# Surrogate-model predictions for possibly hypothetical materials (not first-principles results)

Task: estimate the ML-r2SCAN with HSE06 band edges result for Al on Zn's site in Ag2CdZn3Ga2S8 (space group P1) (in the growth that favours it most) (remark: further charges may be stable).
Answer: formation energy with Fermi level in mid gap 0.09 eV

Task: estimate the ML model of the study of a defect (r2SCAN, against HSE06's band edges) result for Ga-site Co in GaP (space group P6$_{3}$mc) (remark: further charges may be stable).
Answer: defect's formation energy in mid-gap, under the growth that favours it 0.98 eV

Q: What does ML-r2SCAN with HSE06 band edges give for O-site F in AgZnPO$_{4}$ (space group P2$_{1}$/c) (Δμ at the growth limit of lowest defect ΔH$_{f}$) (remark: further charges may be stable)?
A: The formation energy with Fermi level in mid gap is 1.40 eV.

Task: estimate the ML-r2SCAN with HSE06 band edges result for Ga on the Si site in Ga$_{4}$SiC$_{4}$ (space group P6$_{3}$mc) (Δμ at the growth limit of lowest defect ΔH$_{f}$) (remark: further charges may be stable).
Answer: formation energy with Fermi level in mid gap -0.02 eV

Q: What does ML-r2SCAN with HSE06 band edges give for Zn-site Li in ZnIn$_{2}$SnP$_{4}$ (space group I$\bar{4}$2m) (Δμ at the growth limit of lowest defect ΔH$_{f}$) (remark: further charges may be stable)?
A: The formation energy with Fermi level in mid gap is 0.44 eV.

Q: What does ML-r2SCAN with HSE06 band edges give for a missing S atom in spinel MgSc$_{2}$S$_{4}$ (Δμ at the growth limit of lowest defect ΔH$_{f}$) (remark: further charges may be stable)?
A: The formation energy with Fermi level in mid gap is 0.63 eV.

Q: What does ML-r2SCAN with HSE06 band edges give for interstitial Te in Cd2GeTe4 (space group Pnma) (in the growth that favours it most) (remark: further charges may be stable)?
A: The formation energy with Fermi level in mid gap is 1.42 eV.

Task: estimate the ML-r2SCAN+rVV10 with HSE06 band edges result for Ce on the Te site in Rb$_{3}$CeSb$_{2}$Te$_{6}$ (space group C2/m) (Δμ at the growth limit of lowest defect ΔH$_{f}$) (remark: further charges may be stable).
Answer: formation energy with Fermi level in mid gap 3.23 eV

Task: estimate the ML-r2SCAN with HSE06 band edges result for B-site Be in Mg$_{3}$B$_{2}$N$_{4}$ (space group P4$_{2}$/n) (Δμ at the growth limit of lowest defect ΔH$_{f}$) (remark: further charges may be stable).
Answer: formation energy with Fermi level in mid gap 1.76 eV

Task: estimate the ML-r2SCAN with HSE06 band edges result for a S self-interstitial in Ba$_{6}$TeS$_{5}$ (space group C2/m) (Δμ at the growth limit of lowest defect ΔH$_{f}$) (remark: further charges may be stable).
Answer: formation energy with Fermi level in mid gap 1.19 eV

Task: estimate the ML model of the study of a defect (r2SCAN, against HSE06's band edges) result for Tm-site Mg in BaTm$_{2}$O$_{4}$ (space group Cmcm) (remark: further charges may be stable).
Answer: defect's formation energy in mid-gap, under the growth that favours it 0.43 eV

Task: estimate the ML-r2SCAN with HSE06 band edges result for Sb-site Ti in ordoñezite (ZnSb$_{2}$O$_{6}$) (Δμ at the growth limit of lowest defect ΔH$_{f}$) (remark: further charges may be stable).
Answer: formation energy with Fermi level in mid gap 1.75 eV